Compound, Space group, Case, Method, Remark, Ionization potential [eV]
Ni5Nb4O15, No. 164, (0001) face, ML-r2SCAN, -, 6.71
Mg15ZnS16, No. 35, (111) face, ML-r2SCAN, -, 6.31
KB3O5, P212121, (100) surface, ML-r2SCAN, -, 5.80
KCd2InSe4, No. 31, (110) face, ML-r2SCAN, -, 5.25
Pb3UO6, No. 1, (100) face, ML-r2SCAN, -, 5.20
Sn2BBr, No. 166, (0001) face, ML-r²SCAN+rVV10, -, 4.98
SrAl2GeO6, No. 15, (010) face, ML-r2SCAN, -, 6.60
VAs3O7, P-1, (-111) surface, ML-r²SCAN+rVV10, -, 6.31
SrMo2SiO3C2, No. 19, (001) face, ML-r2SCAN, -, 2.79
BaGe2O4, R-3, (10-14) surface, ML-r2SCAN, -, 5.09
NaTlO, No. 129, (101) face, ML-r²SCAN+rVV10, -, 3.79
Na6Ca3Fe2N6, No. 163, (11-28) face, ML-r2SCAN, -, 2.06
Lu2USe4S2, No. 10, (001) face, ML-r2SCAN, -, 6.25
Ca2LaNbO6, Pc, (010) surface, ML-r2SCAN, -, 5.92
DyCO3, No. 148, (0001) face, ML-r²SCAN+rVV10, 4f levels left out, 6.28
Ba3Ca2Ge2N6, C2/c, (11-1) surface, ML-r2SCAN, -, 2.24